Surrogate-model predictions for possibly hypothetical materials.

Ni3Sn2O11 in C2/c; ML-r²SCAN (remark: without LO-TO splitting); highest Γ-point phonon frequency: 879 cm^-1
Mn6Co3N in R3; ML-r²SCAN; ΔE$_{f}$: -0.16 eV per atom
Sc$_{5}$PZr$_{4}$ in I4/m; ML-GGA-PBEsol; ρ(300 K): 135 μΩ·cm
a-Zr$_{27.3}$Hf$_{11.2}$O$_{30.8}$N$_{30.8}$; ML-r2SCAN with HSE06's shift (remark: a learned potential made the glass; this method failed a lab check); estimated E$_{g}$ (Tauc): 3.01 eV
Y3Mg7 in C2/m; ML-r²SCAN; plasma frequency ω$_{p}$: 3.01 eV
film of a-B$_{0.9}$Ga$_{0.1}$O$_{1.5}$ on 4H-SiC; ML-r2SCAN with hybrid band edges (remark: a learned potential made the glass; this method failed a lab check); electron injection barrier: 2.95 eV
Ba4Sr12LaAsS16 in I4/m, neutral Ba vacancy, Ba-rich; ML-r2SCAN+rVV10; formation energy E$_{f}$: 5.57 eV
Li2ZrGeSe4 in P2/m; ML-r²SCAN; estimated band gap: 0.14 eV
Lu$_{2}$Ge$_{3}$P$_{2}$N$_{2}$O$_{11}$ (010) in Cm, from the bulk band edges; ML-r²SCAN; E$_{vac}$ − E$_{VBM}$: 7.27 eV
SrFe$_{2}$(TaO$_{4}$)$_{2}$ in P4mm; ML-HSE; estimated band gap: 2.29 eV
amorphous selenium-sulfur (81 at.% Se and 19 at.% S); ML-r2SCAN+rVV10 (remark: a learned potential made the glass); modulus of elasticity: 10.9 GPa
(Ti,Gd)O$_{x}$-inserted amorphous SiO$_{2}$/HfO$_{2}$ (inserted cations: 75% Ti, 25% Gd); ML-r²SCAN (remark: a learned potential made the glass; this method failed a lab check; the HfO2 is largely crystalline); change in threshold voltage: -0.142 V
Zr$_{15}$Zn$_{8}$Fe$_{3}$Ag$_{2}$Sb$_{9}$ (10$\bar{1}$2) in P$\bar{6}$m2; ML-r²SCAN; specific surface energy: 1.38 J/m²
TaMn$_{3}$Ag$_{3}$Te$_{7}$ in Pmc2$_{1}$, Cl replacing Te (Cl$_\text{Te}$); ML-r2SCAN+rVV10 with HSE06 band edges (remark: further charges may be stable); (0/-1) acceptor level above the valence band: 1.20 eV
BP (boron phosphide) in P6$_{3}$mc, (10$\bar{1}$0)-oriented surface; ML-r2SCAN+rVV10; E$_{vac}$ − E$_{VBM}$: 5.17 eV
SnTe(110) deposited on GaBO$_{3}$(10$\bar{1}$1); ML-r2SCAN+rVV10 with HSE06 band edges; VBO (SnTe relative to GaBO$_{3}$): 4.64 eV